Surrogate-model predictions

{"formula": "cubic LiZn (110)/tetragonal Gd2BiO2 (103) junction", "xc": "surrogate r²SCAN+rVV10", "work of separation [J/m²]": 1.16}
{"formula": "hexagonal Ru (10-10)/hexagonal LaSeF (10-10) junction", "xc": "surrogate r²SCAN+rVV10", "remark": "this method failed a lab check: work of separation", "work of separation [J/m²]": 0.83}
{"formula": "tetragonal Pt3Ge (211)/hexagonal AlN (10-10) junction", "xc": "surrogate r²SCAN+rVV10", "remark": "this method failed a lab check: work of separation", "work of separation [J/m²]": 2.51}
{"formula": "cubic FeNi3 (110)/cubic Li2Se (110) junction", "xc": "surrogate r²SCAN+rVV10", "remark": "this method failed a lab check: work of separation", "work of separation [J/m²]": 1.36}
{"formula": "C2/m CoGe(110) on P63/mmc Zr(10-11)", "xc": "surrogate r²SCAN+rVV10", "work of separation [J/m²]": 4.53}
{"formula": "orthorhombic NiSi (111)/trigonal Ta2C (01-11) junction", "xc": "surrogate r²SCAN+rVV10", "work of separation [J/m²]": 4.43}
{"formula": "cubic YPd3 (111)/hexagonal Co (10-11) junction", "xc": "surrogate r²SCAN+rVV10", "work of separation [J/m²]": 3.07}
{"formula": "Fm-3m TbAs(100) on P63/mmc MoSe2(0001)", "xc": "surrogate r²SCAN+rVV10", "remark": "this method failed a lab check: work of separation", "work of separation [J/m²]": 0.42}
{"formula": "Be (0001) bonded to LaGaO3 (010)", "xc": "surrogate r²SCAN+rVV10", "remark": "this method failed a lab check: a work of adhesion's change between two substrates", "work of separation [J/m²]": 2.14}
{"formula": "monoclinic Ni3Sn4 (100)/hexagonal ZrNi3 (10-11) junction", "xc": "surrogate r²SCAN+rVV10", "work of separation [J/m²]": 3.65}
{"formula": "monoclinic TaSb2 (20-1)/cubic Ca2Ta2O7 (100) junction", "xc": "surrogate r²SCAN+rVV10", "remark": "this method failed a lab check: work of separation", "work of separation [J/m²]": 0.82}
{"formula": "In(101) on YSi(010) (CrB structure)", "xc": "surrogate r²SCAN+rVV10", "remark": "this method has passed no lab check, and failed one on pairs that react", "work of separation [J/m²]": 1.56}
{"formula": "orthorhombic PtF4 (100)/tetragonal LaOCl (001) junction", "xc": "surrogate r²SCAN+rVV10", "work of separation [J/m²]": 1.03}
{"formula": "monoclinic Cu2SiSe3 (010)/rhombohedral RbTmS2 (0001) junction", "xc": "surrogate r²SCAN+rVV10", "work of separation [J/m²]": 0.27}
{"formula": "trigonal Ta2N (11-2-1)/cubic YAg (110) junction", "xc": "surrogate r²SCAN+rVV10", "work of separation [J/m²]": 2.72}
{"formula": "Pm-3m TbHg(110) on R-3c LaAlO3(01-12)", "xc": "surrogate r²SCAN+rVV10", "remark": "this method failed a lab check: work of separation", "work of separation [J/m²]": 1.84}
{"formula": "F-43m CdTe(110) on R-3m RbLaS2(10-14)", "xc": "surrogate r²SCAN+rVV10", "work of separation [J/m²]": 0.43}
{"formula": "orthorhombic HfSi (001)/orthorhombic Ba2ZnBi2 (010) junction", "xc": "surrogate r²SCAN+rVV10", "remark": "this method failed a lab check: work of separation", "work of separation [J/m²]": 0.95}
{"formula": "tetragonal Zr2Si (211)/cubic PbS (111) junction", "xc": "surrogate r²SCAN+rVV10", "remark": "this method failed a lab check: work of separation", "work of separation [J/m²]": 1.94}
{"formula": "orthorhombic RuB2 (110)/tetragonal MgGeP2 (110) junction", "xc": "surrogate r²SCAN+rVV10", "remark": "this method failed a lab check: work of separation", "work of separation [J/m²]": 2.12}
{"formula": "hexagonal WC (10-10)/tetragonal RuO2 (110) junction", "xc": "surrogate r²SCAN+rVV10", "work of separation [J/m²]": 2.09}
{"formula": "rhombohedral YOF (01-12)/orthorhombic SrIn2O4 (100) junction", "xc": "surrogate r²SCAN+rVV10", "work of separation [J/m²]": 1.06}
{"formula": "monoclinic GdTaO4 (001)/cubic LaAlO3 (100) junction", "xc": "surrogate r²SCAN+rVV10", "work of separation [J/m²]": 2.4}
{"formula": "tetragonal Cs2HgO2 (001)/trigonal CuScS2 (11-20) junction", "xc": "surrogate r²SCAN+rVV10", "work of separation [J/m²]": 0.72}